Crystal; Theory; Remark; Schottky barrier Φp [eV]
Ag(110) (Fm-3m)/RbF(100) (Fm-3m) contact; ML-r2SCAN+rVV10 with HSE06 band edges; this method failed a lab check; 5.0
I4/mcm Pt3Ge(101) on I-42d AgInTe2(110), fit 2; ML-r2SCAN+rVV10 with HSE06 band edges; this method failed a lab check; 0.6
CuSe2(010) (Pnnm)/ScAuSn(110) (F-43m) contact; ML-r2SCAN+rVV10 with HSE06 band edges; this method failed a lab check; -0.1
Fd-3m YPt2(111) on P21/c ZrO2(110); ML-r2SCAN+rVV10 with HSE06 band edges; this method failed a lab check; 4.1